{"compound": "orthorhombic Y4Lu2Mg5InPb4", "space_group": "Pmm2", "method": "ML-DFT (r2SCAN)", "reflectance (550 nm) [%]": 54.1}
{"compound": "tetragonal SmPd5Zn2", "space_group": "I4/mmm", "method": "ML-DFT (r2SCAN)", "reflectance (550 nm) [%]": 51.9}
{"compound": "tetragonal LaAuGa5", "space_group": "P4/mmm", "method": "ML-DFT (r2SCAN)", "reflectance (550 nm) [%]": 67.8}
{"compound": "hexagonal Zr3Mg3RhGa2", "space_group": "P-62m", "method": "ML-DFT (r2SCAN)", "reflectance (550 nm) [%]": 53.2}
{"compound": "rhombohedral Hf2InS", "space_group": "R3m", "method": "ML-DFT (r2SCAN)", "reflectance (550 nm) [%]": 51.7}
{"compound": "rhombohedral Ca4RhZn2", "space_group": "R-3m", "method": "ML-DFT (r2SCAN)", "reflectance (550 nm) [%]": 58.7}
{"compound": "trigonal Hf2Ta3Mo4", "space_group": "P-3m1", "method": "ML-DFT (r2SCAN)", "reflectance (550 nm) [%]": 53.2}
{"compound": "monoclinic Au3InGaSb", "space_group": "P21/m", "method": "ML-DFT (r2SCAN)", "reflectance (550 nm) [%]": 76.9}
{"compound": "orthorhombic Tl5CeO4", "space_group": "Cmmm", "method": "ML-r²SCAN+rVV10", "reflectance (550 nm) [%]": 26.9}
{"compound": "tetragonal Ca2MgZn2Ag8Rh6", "space_group": "P42/nnm", "method": "ML-DFT (r2SCAN)", "reflectance (550 nm) [%]": 56.7}
{"compound": "cubic Sc4Ga2C", "space_group": "Fd-3m", "method": "ML-DFT (r2SCAN)", "reflectance (550 nm) [%]": 50.4}
{"compound": "cubic AuBiI", "space_group": "P213", "method": "ML-r²SCAN+rVV10", "reflectance (550 nm) [%]": 41.7}
{"compound": "cubic Dy3ZnC", "space_group": "Pm-3m", "method": "ML-DFT (r2SCAN)", "reflectance (550 nm) [%]": 45.0}
{"compound": "orthorhombic TiCoGa4", "space_group": "Cmcm", "method": "ML-DFT (r2SCAN)", "reflectance (550 nm) [%]": 55.8}
{"compound": "orthorhombic YIn2IrSn2", "space_group": "Ibam", "method": "ML-DFT (r2SCAN)", "reflectance (550 nm) [%]": 55.4}
{"compound": "tetragonal OPt6Cu", "space_group": "P4/mmm", "method": "ML-DFT (r2SCAN)", "reflectance (550 nm) [%]": 67.7}
{"compound": "Pd4Au3Zn", "space_group": "I4/mmm", "method": "ML-DFT (r2SCAN)", "reflectance (550 nm) [%]": 58.5}
{"compound": "cubic Pd2NbSi", "space_group": "Fm-3m", "method": "ML-DFT (r2SCAN)", "reflectance (550 nm) [%]": 49.0}
{"compound": "Sc3As2Ga", "space_group": "Immm", "method": "ML-r²SCAN+rVV10", "reflectance (550 nm) [%]": 42.4}
{"compound": "orthorhombic Ti4MoIr5", "space_group": "Pmmm", "method": "ML-DFT (r2SCAN)", "reflectance (550 nm) [%]": 58.2}
{"compound": "rhombohedral Ti8NiAsIrRu", "space_group": "R3", "method": "ML-DFT (r2SCAN)", "reflectance (550 nm) [%]": 54.1}
{"compound": "LuNi5Ge2", "space_group": "Immm", "method": "ML-DFT (r2SCAN)", "reflectance (550 nm) [%]": 56.9}
{"compound": "hexagonal Mg2Ni3Al", "space_group": "P63/mmc", "method": "ML-DFT (r2SCAN)", "reflectance (550 nm) [%]": 58.7}
{"compound": "hexagonal Zr5Ni3", "space_group": "P63/mcm", "method": "ML-DFT (r2SCAN)", "reflectance (550 nm) [%]": 56.6}
{"compound": "Ca2Mg6Pt3Rh4", "space_group": "P-62c", "method": "ML-DFT (r2SCAN)", "reflectance (550 nm) [%]": 56.7}
{"compound": "monoclinic Pt2Ag3Au2", "space_group": "C2/m", "method": "ML-DFT (r2SCAN)", "reflectance (550 nm) [%]": 59.9}
{"compound": "monoclinic Sr2Al9Zn3Ga3Ni", "space_group": "Cc", "method": "ML-DFT (r2SCAN)", "reflectance (550 nm) [%]": 66.9}
{"compound": "tetragonal GaMo4W5", "space_group": "P4/mmm", "method": "ML-DFT (r2SCAN)", "reflectance (550 nm) [%]": 56.7}
{"compound": "monoclinic Ba9Sr3Mg8Ga16", "space_group": "C2/m", "method": "ML-DFT (r2SCAN)", "reflectance (550 nm) [%]": 54.4}
{"compound": "hexagonal Ca2Mg3Sc4Co9Si12", "space_group": "P63mc", "method": "ML-DFT (r2SCAN)", "reflectance (550 nm) [%]": 46.5}
{"compound": "tetragonal CaMg10AgSn3", "space_group": "P-42m", "method": "ML-DFT (r2SCAN)", "reflectance (550 nm) [%]": 67.4}
{"compound": "orthorhombic SrBa5Ag6", "space_group": "Cmmm", "method": "ML-DFT (r2SCAN)", "reflectance (550 nm) [%]": 36.9}